Machine-learning estimates, not calculations

| Crystal | Symmetry | System | Functional | Remark | Result |
|---|---|---|---|---|---|
| monoclinic HfO2 | - | substitutional As on the Hf site in the first coordination shell of one C atom in place of a host O atom | surrogate HSE06 | shallow levels aren't counted | position of the +5/+3 level above the VBM 2.06 eV |
| θ-Al2O3 | - | first-neighbour pair formed by the F-on-O substitution and Ti occupying one Al site | ML-estimated HSE06 | shallow levels aren't counted | position of the +1/0 level above the VBM 4.73 eV |
| diamond cubic Si | Fd-3m | boron at a silicon site next to substitutional scandium on the silicon sublattice | surrogate HSE06 | shallow levels aren't counted | ε(0/-1) above the valence band maximum 0.42 eV |
| α-quartz SiO2 | P3221 | nearest-neighbour pair of As occupying one Si site and a single B atom replacing Si | surrogate HSE06 | shallow levels aren't counted | position of the +1/0 level above the VBM 0.73 eV |
| ZB InP | - | extra, interstitial manganese atom beside a Cu_i interstitial | ML-predicted HSE06 | shallow levels aren't counted | ε(+2/+1) referenced to the valence band edge 0.71 eV |
| monoclinic ZrO2 | - | In on Zr's site next to interstitial H | ML-estimated HSE06 | shallow levels aren't counted | (0/-2) level measured from the valence band maximum 4.27 eV |
| Si2N2O | Cmc21 | nearest-neighbor pair of a Te_N substitution and Hf replacing a Si atom | surrogate HSE06 | shallow levels aren't counted | +1/-1 thermodynamic level (from VBM) 4.61 eV |
| α-GaN | - | Sc on Ga's site next to interstitial C | ML-estimated HSE06 | shallow levels aren't counted | E(0/-1) − E_VBM 2.79 eV |
| bulk 2H-WS2 | - | iron substituting for tungsten next to oxygen at a sulfur site | estimated HSE06 | shallow levels aren't counted | transition level above valence band (0/-2) 0.93 eV |
| wurtzite ZnO | - | nearest-neighbour pair of Cd occupying one Zn site and the O vacancy | surrogate HSE06 | shallow levels aren't counted | energy of the +2/0 transition above the valence band top 1.5 eV |
| zinc-blende SiGe | - | P on Si's site next to interstitial Mn, an ordered alloy | estimated HSE06 | shallow levels aren't counted | location of ε(+2/+1) above the valence band edge 0.44 eV |
| 4H-SiC | P63mc | Ta-on-Si substitution and the Cl interstitial side by side | ML-predicted HSE06 | shallow levels aren't counted | +1/0 charge-state transition energy above the VBM 2.11 eV |
| beta-Ga2O3 | C2/m | substitutional Li on the Ga site next to the V_Ga defect | ML-estimated HSE06 | shallow levels aren't counted | ε(0/-1) referenced to the valence band edge 1.77 eV |
| wurtzite AlN | P63mc | complex of Zn substituting for Al and Zr at an Al site | surrogate HSE06 | shallow levels aren't counted | ε(+1/0) above the valence band maximum 0.4 eV |
| hafnon (HfSiO4) | - | complex of Ga at an O site and a Cl interstitial | ML-predicted HSE06 | shallow levels aren't counted | +6/+4 level, VBM-referenced 1.06 eV |
| hexagonal La2O3 | - | complex of substitutional magnesium on the lanthanum sublattice and phosphorus in place of one lanthanum atom | surrogate HSE06 | shallow levels aren't counted | energy of the -1/-3 transition above the valence band top 4.43 eV |